Machine-learning estimates, not calculations

{"compound": "monoclinic HfO2", "system": "Mg dopant on a Hf site adjacent to a Ni interstitial defect", "method": "surrogate hybrid DFT (HSE06)", "remark": "shallow levels aren't counted", "(-2/-1) defect level below the bottom of the conduction band [eV]": 1.79}